Machine-learning estimates (not simulated directly)

Compound & Space group & Method & Remark & Highest optical phonon frequency at Γ [1/cm] \\
\hline
TlGaH4 & Cmmm & ML-r²SCAN0 & without LO-TO splitting & 2262 \\